orthorhombic CAlO3 (Pnma), Vac_{O} (q = 0) center, O-rich
functional: ML-r2SCAN
formation enthalpy: 5.08 eV

tetragonal palladium vanadium oxide (Pd2VO6) (P42/mnm), Va_{O} (q = 0) center, O-rich
functional: ML-r2SCAN
formation enthalpy: 1.66 eV

orthorhombic Ba-Pd-Bi compound BaPd2Bi (Pmmn), Vac_{Pd} (q = 0) center, Pd-rich
functional: ML-r2SCAN
formation enthalpy: 0.53 eV

monoclinic calcium manganese oxide (CaMn4O8) (C2/m), Vac_{O} (q = 0) center, O-rich
functional: ML-r2SCAN
formation enthalpy: 3.09 eV

monoclinic Ge3BiSe6 (P21/m), Vac_{Se} (q = 0) center, Se-rich
functional: ML-r2SCAN+rVV10
formation enthalpy: 0.66 eV

Ti4AgIn3 (I4/mmm), neutral Ag vacancy, Ag-rich
functional: ML-r2SCAN
formation enthalpy: 1.39 eV

trigonal CaAs2O6 (P-31m), Vac_{O} (q = 0) center, O-rich
functional: ML-HSE06
formation enthalpy: 4.10 eV

orthorhombic CrGaSiO5 (Pnnm), Vac_{O} (q = 0) center, O-rich
functional: ML-r2SCAN
formation enthalpy: 4.83 eV